Machine-learning estimates, not calculations

LiBr(110) with a HfB2(10-11) overlayer
functional: ML-predicted r2SCAN+rVV10
remark: this method failed a lab check: work of separation
work of separation W_sep: 0.6 J/m^2